Estimated by a model fitted to DFT

Within ML-estimated HSE06, Ba_i migration in rhombohedral YOF (2+ charge state) is found to have a migration barrier of 1.95 eV. Within estimated HSE06, a B–vacancy defect pair (BTi–VO) in rutile TiO2 in P42/mnm is found to have a pair binding energy (Fermi level at the host's own trapped hole's level, positive if bound) of 0.59 eV. A vacancy–Cr defect pair (V_O–Cr_i) in rutile GeO2 was studied in estimated HSE06 (remark: shallow levels aren't counted), where its (4+/3+) CTL above the VBM equals 1.37 eV. Within surrogate HSE06, Cl on S's site next to In on Mo's site in 2H-MoS2 in P63/mmc is found to have a pair binding energy (EF at midgap, positive if bound) of 1.36 eV. Within ML-predicted HSE06, a Hf–P defect pair (HfSi–PSi) in β-Si3N4 (remark: shallow levels aren't counted) is found to have a (2−/3−) CTL above the VBM of 4.89 eV. Within ML-predicted HSE06, Ni on Y's site next to a vacancy of Y in cubic Y2O3 in Ia-3 is found to have a pair binding energy (Ni_Y′ + V_Y′′ → (Ni_Y-V_Y)′′′, positive if bound) of 0.54 eV. Within surrogate HSE06, a Zn–F defect pair (Zn_Si–F_i) in 4H-SiC (remark: shallow levels aren't counted) is found to have a (−/3−) CTL above the VBM of 2.21 eV. Within ML-HSE06, Ca on Al's site next to P on Al's site in wurtzite AlN in P63mc (remark: shallow levels aren't counted) is found to have a (2+/+) CTL below the CBM of 5.34 eV.